Surrogate-model predictions

face-centered cubic platinum (110) on top of cubic mercuric fluoride (111) was studied in estimated r2SCAN+rVV10 (remark: this method failed a lab check: work of separation), where its W_sep equals 1.41 J m-2.

Within estimated r2SCAN+rVV10, tetragonal CoPt (100) on top of orthorhombic bismuth sulfide (100) (remark: this method failed a lab check: work of separation) is found to have a W_sep of 1.8 J m-2.

Within estimated r2SCAN+rVV10, P-3m1 PdTe2(0001) on F-43m GaAs(111)B (remark: this method failed a lab check: work of separation) is found to have a W_sep of 0.71 J m-2.

Within estimated r2SCAN+rVV10, rutile-type ruthenium dioxide (100) on top of cubic cobalt disilicide (111) is found to have a W_sep of 2.91 J m-2.

Within estimated r2SCAN+rVV10, P63/mmc Tc(10-11) on Pm-3m VIr3(111) is found to have a W_sep of 5.54 J m-2.

Within estimated r2SCAN+rVV10, P-6m2 NbN(10-10) on Pm-3m ZrRu(100) is found to have a W_sep of 4.13 J m-2.

Within estimated r2SCAN+rVV10, Pm-3m NiAl(110) on Pm-3m ZrRh3(111) is found to have a W_sep of 4.01 J m-2.

Within estimated r2SCAN+rVV10, cubic iron (111) on top of orthorhombic La3TaO7 (110) (remark: this method failed a lab check: work of separation) is found to have a W_sep of 1.48 J m-2.

Within estimated r2SCAN+rVV10, a titanium nitride (001) coating on niobium monoxide (110) (niobium monoxide type) (remark: this method has passed no lab check, and failed one on pairs that react) is found to have a W_sep of 2.41 J m-2.

Within estimated r2SCAN+rVV10, orthorhombic copper antimony disulfide (001) on top of C54 RuAl2 (111) is found to have a W_sep of 1.96 J m-2.

Within estimated r2SCAN+rVV10, rhombohedral MgAl2Se4 (0001) on top of calcium ferrite-type strontium indate (100) is found to have a W_sep of 0.29 J m-2.

Within estimated r2SCAN+rVV10, cubic ZrRh3 (111) on top of tetragonal tantalum phosphide (001) is found to have a W_sep of 5.15 J m-2.

tetragonal PdHg (110) on top of cubic LuPd (110) was studied in estimated r2SCAN+rVV10, where its W_sep equals 2.7 J m-2.

Within estimated r2SCAN+rVV10, hexagonal nickel antimonide (10-11) on top of trigonal CaCd2Sb2 (10-11) (remark: this method failed a lab check: work of separation) is found to have a W_sep of 1.26 J m-2.

Within estimated r2SCAN+rVV10, Pm-3m HoTl(100) on P4/nmm AgLaOS(001) (remark: this method failed a lab check: work of separation) is found to have a W_sep of 2.7 J m-2.

B1 lanthanum bismuthide (100) on top of B2 TbZn (110) was studied in estimated r2SCAN+rVV10, where its W_sep equals 1.47 J m-2.

Within estimated r2SCAN+rVV10, a calcium (111) coating on tantalum nitride (10−11) (ε-TaN structure) (remark: this method has passed no lab check, and failed one on pairs that react) is found to have a W_sep of 2.28 J m-2.

Within estimated r2SCAN+rVV10, P63mc ZnO(11-20) on Cm InGa3N4(010) [wurtzite (11-20)] is found to have a W_sep of 3.22 J m-2.

hexagonal niobium gallium carbide (0001) on top of cubic silver bromide (111) was studied in estimated r2SCAN+rVV10 (remark: this method failed a lab check: work of separation), where its W_sep equals 2.24 J m-2.

Within estimated r2SCAN+rVV10, hexagonal magnesium (0001) on top of rhombohedral lanthanum aluminate (01-12) (remark: this method failed a lab check: work of separation) is found to have a W_sep of 1.21 J m-2.

Within estimated r2SCAN+rVV10, a cadmium (0001) coating on divanadium carbide (110) (ζ-Fe2N type) (remark: this method has passed no lab check, and failed one on pairs that react) is found to have a W_sep of 2.27 J m-2.

Within estimated r2SCAN+rVV10, 3C-Ag (110) on top of rhombohedral KErS2 (0001) (remark: this method failed a lab check: work of separation) is found to have a W_sep of 0.33 J m-2.

Within estimated r2SCAN+rVV10, a cerium (111) coating on lead fluoride (111) (fluorite type) (remark: this method failed a lab check: a work of adhesion's change between two substrates) is found to have a W_sep of 1.7 J m-2.

hexagonal cadmium sulfide (11-20) on top of triclinic calcium pyrovanadate (100) was studied in estimated r2SCAN+rVV10, where its W_sep equals 0.73 J m-2.

Within estimated r2SCAN+rVV10, fcc copper (111) on top of cubic perovskite potassium tantalate (110) (remark: this method failed a lab check: work of separation) is found to have a W_sep of 0.94 J m-2.

P63/mmc Ru(10-10) on Pnma CsPbBr3(010) was studied in estimated r2SCAN+rVV10 (remark: this method failed a lab check: work of separation), where its W_sep equals 1.38 J m-2.

P-62m Pd2Si(11-21) on I4/mcm Co2B(110) was studied in estimated r2SCAN+rVV10, where its W_sep equals 4.04 J m-2.

Within estimated r2SCAN+rVV10, Pnnm FeP2(101) on Pnma LaBO3(100) is found to have a W_sep of 0.97 J m-2.

Within estimated r2SCAN+rVV10, tetragonal ditantalum silicide (101) on top of cubic Co2MnSi (211) is found to have a W_sep of 4.23 J m-2.

Within estimated r2SCAN+rVV10, monoclinic Nb2Se (001) on top of B2 SmRh (100) is found to have a W_sep of 2.46 J m-2.

Fd-3m SrPd2(100) on I4/mcm Cr5B3(101) was studied in estimated r2SCAN+rVV10, where its W_sep equals 3.2 J m-2.

Within estimated r2SCAN+rVV10, CrB-type nickel monoboride (010) on top of cubic perovskite potassium tantalate (110) (remark: this method failed a lab check: work of separation) is found to have a W_sep of 0.82 J m-2.